Na7NbO6 (R3)
functional: ML-r²SCANh
remark: without LO-TO splitting
top zone-centre optical mode: 673 cm-1

Gd2NiBi2Pd (I4/mmm, No. 139), antisite Bi on the Gd sublattice (Bi_Gd)
functional: ML-HSE06
remark: further charges may be stable
(0/−) defect level above the top of the valence band: 0.3 eV

FeSc(BO3)2 (R-3, No. 148)
functional: ML-HSE06
ε_inf: 3.9

amorphous Si57As9Se34
functional: ML-r²SCAN+rVV10
remark: a learned potential made the glass
gravimetric density: 3.3 g/cc

Sr2PdCuAl4 (Amm2)
functional: ML-r2SCAN
estimated VBM–CBM gap: 0.0 eV

Al15Si4 (I-43d, No. 220)
functional: ML-r²SCAN, from the Fermi surface
average Drude plasma frequency: 6.0 eV

Ti2PdSb3 (P-4m2, No. 115)
functional: ML-r2SCAN
intrinsic resistivity at 300 K: 61 μΩ cm

ReAl/amorphous HfO2 stack
functional: ML-r2SCAN
remark: a learned potential made the glass; this method failed a lab check
effective metal work function: 3.7 eV

bixbyite-type Zr2ON2 (111) surface (Ibca, No. 73)
functional: ML-RPBE
adsorption energy of OH calculated with the RPBE functional: 0.3 eV

In3Sn3Bi4SeS3 (Fmm2)
functional: ML-r2SCAN
bulk modulus K: 41 GPa

Rb6IBr5 (C2/m), (20-1) surface
functional: ML-r²SCAN+rVV10
VBM depth below vacuum: 5.8 eV

ordered Hf0.5Zr0.5O2 (101) surface (P4/nbm, No. 125)
functional: ML-r2SCAN
VBM depth below vacuum: 7.3 eV

ZnP2Ir3Pt (R-3m)
functional: ML-HSE06 with spin-orbit coupling
estimated VBM–CBM gap: 0.0 eV

amorphous Ge43Se38Te19
functional: ML-r²SCAN+rVV10
remark: a learned potential made the glass
Young's modulus E: 25 GPa

RbNp2F8 (C2/m, No. 12)
functional: ML-HSE06
estimated VBM–CBM gap: 0.0 eV

ZnNb4Se8 (P6_3/mmc, No. 194)
functional: ML-r2SCAN
bulk modulus K: 62 GPa

Ni8Al2Ge (113) surface (P4/mmm, No. 123)
functional: an ML model of the study of adsorption in HSE06 (starting from r²SCAN's structures)
hybrid-DFT (HSE06) adsorption energy for *H: -1.0 eV

KLiHfBr6 (P-31c, No. 163)
functional: ML-HSE06
estimated VBM–CBM gap: 4.6 eV

Ta2V4O9 (R-3c, No. 167)
functional: ML-r²SCAN+U
hole effective mass: 10 m0

Hg0.3125Zn0.6875S/In0.1875Ga0.8125As0.3125P0.6875, coherently strained to (001)-oriented GaAs
functional: ML-HSE06 with spin–orbit coupling
remark: this method failed a lab check
valence band discontinuity ΔEv (positive if higher in the first layer): -0.8 eV

SrNiScSe3 (Cmcm)
functional: ML-GW (G0W0 from HSE06)
estimated VBM–CBM gap: 1.1 eV

La3MnS6 (Cmc2_1, No. 36)
functional: ML-r²SCAN+rVV10
estimated VBM–CBM gap: 0.1 eV

amorphous Ga8Se71Si21
functional: ML-HSE06
remark: a learned potential made the glass
estimated electronic band gap ignoring tail states: 2.5 eV

amorphous Si57Ta21Sn22 oxide
functional: ML-r2SCAN
remark: a learned potential made the glass
static relative permittivity: 7.3